Every entry in this file is a machine-learned estimate of what the listed functional would return, not a calculated or measured result. Some random noise has been added.

Method: ML-r2SCAN+rVV10; property: impurity-modified work of separation; structure: a film of W (110) on Ta-terminated TaN (0001) (tungsten carbide type) with sulfur at a coverage of 0.43 ML at the interface (remark: this method has passed no lab check, and failed one on pairs that react); value: about 2.0 J m-2.
For the work of separation after relaxation of the W (110)/Si-terminated FeSi-structured CoSi (111) stack with 11.1 silicon atoms per square nanometre between the layers (remark: not checked against measurements), ML-DFT-r2SCAN yields 3.11 J m-2.
In this work, the work of adhesion (energy per area to part the interface into relaxed surfaces, leaving the impurity where the energy is lower) for Cu (111) deposited over 6.0e14 chlorine atoms per square centimetre on MnP-structured NiSi (011) (remark: not checked against measurements) at the ML-DFT-r2SCAN level is 0.2 J m-2.
Method: ML-DFT-r2SCAN; property: film-substrate work of separation (including relaxation, with the impurity remaining on the surface where it is more stable); structure: the Tl (0001)/rock salt-structured TiC (001) stack with 6.0e14 nitrogen atoms per square centimetre between the layers (remark: not checked against measurements); value: 0.7 J m-2.
We consider the CuAu (101)/Si-terminated X1 oxyorthosilicate-structured La₂SiO₅ (010) boundary decorated with chlorine at 0.30 monolayer coverage (remark: not checked against measurements), for which the ML-DFT-r2SCAN relaxed separation work is 0.3 J m-2.
Our ML-r2SCAN+rVV10 estimate of the separation energy per unit area (after relaxation, impurity kept on the side that minimizes the energy) for the TiN (001)/fluorite-structured ThO₂ (110) boundary decorated with boron impurities at 3.8e14 cm⁻² (remark: this method failed a lab check: a work of adhesion's change between two substrates) is about 1.3 J m-2.
Using ML-DFT-r2SCAN, we find that the relaxed work of separation (impurity left on the energetically preferred surface) for B-terminated CuAl2-structured Ta₂B (001) covered first with 7.5 atoms/nm² of sulfur and then with La (111) (remark: not checked against measurements) is 0.8 J m-2.
